Estimates for ideal, clean interfaces

Pm-3m PdCu3(110) on Pnma MoO3(100) | ML-predicted r²SCAN+rVV10 (remark: this method failed a lab check: work of separation) | W_sep: 1.2 J m-2
orthorhombic ScAlO3(110) with an orthorhombic AlTaO4(010) overlayer | ML-predicted r²SCAN+rVV10 | W_sep: 2.3 J m-2
body-centered tetragonal In(001) with a cubic VN(100) overlayer | ML-predicted r²SCAN+rVV10 | W_sep: 0.9 J m-2
orthorhombic ZrSi(001) with a hexagonal V2AlC(0001) overlayer | ML-predicted r²SCAN+rVV10 | W_sep: 4.1 J m-2
I-42d MgSiAs2(100) on C2/m MnPS3(001) | ML-predicted r²SCAN+rVV10 | W_sep: 0.4 J m-2
TiO2(100) (P4_2/mnm) with an α-Ga(001) overlayer | ML-predicted r²SCAN+rVV10 (remark: this method failed a lab check: work of separation) | W_sep: 0.5 J m-2
cubic LaRh2(110) with a cubic Nb3Sn(110) overlayer | ML-predicted r²SCAN+rVV10 | W_sep: 5.3 J m-2
bcc V(100) with a hexagonal Ru(0001) overlayer | ML-predicted r²SCAN+rVV10 | W_sep: 5.2 J m-2
orthorhombic FeP2(101) with a rhombohedral CuInO2(01-12) overlayer | ML-predicted r²SCAN+rVV10 | W_sep: 1.4 J m-2
Fm-3m Ag(111) on I4/mcm Ta5Si3(211) | ML-predicted r²SCAN+rVV10 | W_sep: 2.4 J m-2
monoclinic Zn2V2O7(110) with a B2 PrMg(100) overlayer | ML-predicted r²SCAN+rVV10 (remark: this method failed a lab check: work of separation) | W_sep: 3.3 J m-2
Sc2Si2O7(110)/NiAl(110) interface | ML-predicted r²SCAN+rVV10 (remark: this method failed a lab check: a work of adhesion's change between two substrates) | W_sep: 0.8 J m-2
orthorhombic Sr2Ge(001) with a cubic GeTe(100) overlayer | ML-predicted r²SCAN+rVV10 | W_sep: 1.2 J m-2
monoclinic Gd3BiO3(100) with a fcc Cu(100) overlayer | ML-predicted r²SCAN+rVV10 (remark: this method failed a lab check: work of separation) | W_sep: 1.5 J m-2
hexagonal Ru(10-11) with a hexagonal Hf(0001) overlayer | ML-predicted r²SCAN+rVV10 | W_sep: 5.7 J m-2
γ′-Cu3Al(021) with an AlB2-type YSi2(10-11) overlayer | ML-predicted r²SCAN+rVV10 | W_sep: 2.2 J m-2